Estimates from a network trained on simulations:

a cubic ScS (100)/tetragonal Mo2N (101) junction was studied in ML-r2SCAN+rVV10 (remark: this method failed a lab check), where its W_sep equals 2.75 J/m^2.